Estimated by a model fitted to DFT

Formula	Functional	Remark	Work of separation W_sep [J/m^2]
Ag2F (01-11) [P-3m1] on top of ZnF2 (100) [P42/mnm]	surrogate r2SCAN+rVV10	this method failed a lab check: work of separation	0.6
P6/mmm YSi2(11-20) on Pnma IrGe(011)	surrogate r2SCAN+rVV10	-	2.31
NdCd (100) [Pm-3m] on top of Ta (100) [Im-3m]	surrogate r2SCAN+rVV10	-	2.78
BaMoO3 (100) [Pm-3m] on top of Au (111) [Fm-3m]	surrogate r2SCAN+rVV10	-	1.53
CaZn2As2 (0001) [P-3m1] on top of ZnSe (111)A [F-43m]	surrogate r2SCAN+rVV10	-	0.83
PtCoO2 (0001) [R-3m] on top of Hf3AlN (001) [Cmcm]	surrogate r2SCAN+rVV10	-	6.28
P-3m1 Ti2O(10-10) on Fm-3m NaBr(100)	surrogate r2SCAN+rVV10	this method failed a lab check: work of separation	0.7
PdCu3 (111) [Pm-3m] on top of V3S (110) [I-42m]	surrogate r2SCAN+rVV10	-	3.1
Cmcm Pd3S(110) on Cmcm La3TaO7(001)	surrogate r2SCAN+rVV10	this method failed a lab check: work of separation	1.08
SnO (001) [P4/nmm] on top of Rb2S (110) [Fm-3m]	surrogate r2SCAN+rVV10	-	0.24
Rh2P (110) [Fm-3m] on top of HoTl (100) [Pm-3m]	surrogate r2SCAN+rVV10	-	3.8
ErMg (110) [Pm-3m] on top of MoO2 (001) [P42/mnm]	surrogate r2SCAN+rVV10	-	3.46